Surrogate-model predictions for possibly hypothetical materials (not first-principles results).

an ML model of a learned potential run on a-Se₀.₄₅As₀.₂₃Ge₀.₁₈S₀.₁₄ finished: mass density ρm = 3.85 g/cm³
ML-r²SCAN+rVV10 with HSE06 band edges run on Fm-3m Ag(111) on R-3m Bi2Se3(0001) (remark: this method failed a lab check) finished: Schottky barrier to the conduction band = -0.97 eV
ML-r2SCAN run on Zr₆RhN (No. 2), (001) slab finished: surface energy γ = 1.85 J m⁻²
ML-r²SCAN+rVV10 run on two-layer InPbSe₃ (remark: this method failed a lab check) finished: interfacial work of separation = 0.342 J m⁻²
ML-r2SCAN run on NaMoAsS (No. 6) finished: average lattice thermal conductivity κL at 300 K without isotope scattering (Boltzmann transport equation, r2SCAN) = 8.8 W/m-K
an ML model of a dielectric-dependent hybrid+SOC run on KTaO₃/NaSb₀.₅Ta₀.₅O₃ interface, strained to SrTiO₃ (001) (remark: this method failed a lab check) finished: conduction-band edge of NaTa₀.₅Sb₀.₅O₃ above that of KTaO₃ = 1.13 eV
ML-r2SCAN run on IrSn on BAs(110) finished: interface energy E_int = 1.12 J m⁻²
ML-r²SCAN+rVV10 run on CdF₂(111) (fluorite type) with a CuPd(110) overlayer (remark: this method failed a lab check) finished: ideal work of separation (W_sep) = 0.84 J m⁻²
ML-r2SCAN run on Ti3Pt on InAlAs2(001) finished: interface energy E_int = 0.18 J m⁻²
ML-r2SCAN run on Co₀.₆₉B₀.₃₁ metallic glass (remark: a learned potential made the glass) finished: material density = 8.07 g/cm³
ML-r²SCAN+U run on CaCd₇Ni₈O₁₆ (No. 166) finished: elastic shear modulus = 71 GPa
ML-RPBE run on Pd₃As (No. 62), (011) slab finished: OH adsorption energy using the revised PBE functional of Hammer, Hansen and Nørskov = 0.63 eV
ML-r2SCAN run on Zn3(AsO4)2 (C2/c) finished: predicted bandgap = 3.13 eV
ML-r²SCAN+rVV10 run on Zn₆Cd₂Se₇S (No. 4) finished: elastic shear modulus = 24.7 GPa
ML-r²SCAN+rVV10 with HSE06 band edges run on Amm2 BaTiO3(010) on I-42m Cu2ZnGeSe4(101) finished: valence-band edge of BaTiO₃ above that of Cu₂ZnGeSe₄ = -2.70 eV
ML-r²SCAN+rVV10 run on P6/mmm NbAu₂(11-20) on a Pnma GeS(001) substrate (remark: this method failed a lab check) finished: separation work = 1.54 J m⁻²